Values estimated by a neural network for materials that may not exist (not calculations)

According to ML-hybrid DFT (HSE06), CaSnF6 [P312] has a predicted VBM–CBM gap of 8.13 eV.